Estimates for ideal, clean interfaces

Q: What does ML-r2SCAN+rVV10 give for the NbB<sub>2</sub>(0001)/RbDyO<sub>2</sub>(10-11) interface (remark: this method failed a lab check: work of separation)?
A: The work of separation is 0.71 J/m².

Q: What does ML-r2SCAN+rVV10 give for Cmcm Nb2B3(010) on F-43m GaAs(110) (remark: this method failed a lab check: work of separation)?
A: The work of separation is 2.6 J/m².

Q: What does ML-r2SCAN+rVV10 give for the CuS<sub>2</sub>(100)/V<sub>2</sub>AlC(0001) interface?
A: The work of separation is 4.94 J/m².

Q: What does ML-r2SCAN+rVV10 give for Pnma Sr2Sn(001) on C2/m Al2O3(100)?
A: The work of separation is 0.57 J/m².

Task: estimate the ML-r2SCAN+rVV10 result for wurtzite-type ZnO(11−20) with an Os(0001) overlayer (remark: this method failed a lab check: a work of adhesion's change between two substrates).
Answer: work of separation 1.89 J/m²

Task: estimate the ML-r2SCAN+rVV10 result for the Co<sub>2</sub>MnSi(110)/Al(100) interface.
Answer: work of separation 3.44 J/m²

Q: What does ML-r2SCAN+rVV10 give for the Hf<sub>2</sub>Si(001)/RuAl(100) interface?
A: The work of separation is 6.81 J/m².

Task: estimate the ML-r2SCAN+rVV10 result for the HfSi<sub>2</sub>(021)/La<sub>2</sub>O<sub>2</sub>S(0001) interface (remark: this method failed a lab check: work of separation).
Answer: work of separation 1 J/m²

Q: What does ML-r2SCAN+rVV10 give for the Y<sub>2</sub>C(0001)/BaSiO<sub>3</sub>(001) interface (remark: this method failed a lab check: work of separation)?
A: The work of separation is 0.74 J/m².

Q: What does ML-r2SCAN+rVV10 give for the MoSe<sub>2</sub>(0001)/PtF<sub>4</sub>(100) interface?
A: The work of separation is 0.63 J/m².

Q: What does ML-r2SCAN+rVV10 give for Pm-3m FeRh(110) on Fd-3m YRh2(110)?
A: The work of separation is 3.84 J/m².

Task: estimate the ML-r2SCAN+rVV10 result for the Ti<sub>2</sub>AlN(0001)/Gd<sub>2</sub>BiO<sub>2</sub>(001) interface.
Answer: work of separation 3.3 J/m²

Q: What does ML-r2SCAN+rVV10 give for the Mo(110)/NaInS<sub>2</sub>(10-11) interface (remark: this method failed a lab check: work of separation)?
A: The work of separation is 2.13 J/m².

Task: estimate the ML-r2SCAN+rVV10 result for Im-3m Cr(110) on Pm-3m CsAu(100) (remark: this method failed a lab check: work of separation).
Answer: work of separation 1.47 J/m²

Q: What does ML-r2SCAN+rVV10 give for the Fe<sub>4</sub>N(111)/ScAs(100) interface?
A: The work of separation is 2.53 J/m².

Q: What does ML-r2SCAN+rVV10 give for the PdAs<sub>2</sub>(100)/NbAu<sub>2</sub>(11-20) interface?
A: The work of separation is 2.59 J/m².

Task: estimate the ML-r2SCAN+rVV10 result for the Al(100)/LiPb(11-20) interface.
Answer: work of separation 1.14 J/m²

Q: What does ML-r2SCAN+rVV10 give for P4/mmm PdHg(110) on I4/mcm CoSn2(101)?
A: The work of separation is 1.79 J/m².

Q: What does ML-r2SCAN+rVV10 give for Pm-3m ZrRu(110) on P4/mmm Ca3BN3(110) (remark: this method failed a lab check: work of separation)?
A: The work of separation is 1.8 J/m².

Q: What does ML-r2SCAN+rVV10 give for Pm-3m YZn(100) on Fm-3m KCl(100) (remark: this method failed a lab check: work of separation)?
A: The work of separation is 0.35 J/m².

Q: What does ML-r2SCAN+rVV10 give for the Pd<sub>4</sub>Se(001)/ZrTe<sub>3</sub>(001) interface?
A: The work of separation is 1.67 J/m².

Q: What does ML-r2SCAN+rVV10 give for the hexagonal MoTe<sub>2</sub>(0001)/CaCd<sub>2</sub>P<sub>2</sub>(0001) interface?
A: The work of separation is 0.47 J/m².

Task: estimate the ML-r2SCAN+rVV10 result for the LiPb(10-11)/Ta<sub>2</sub>B(001) interface.
Answer: work of separation 2.35 J/m²

Task: estimate the ML-r2SCAN+rVV10 result for the Rb<sub>2</sub>Se(110)/XeF<sub>4</sub>(10-2) interface.
Answer: work of separation 1.57 J/m²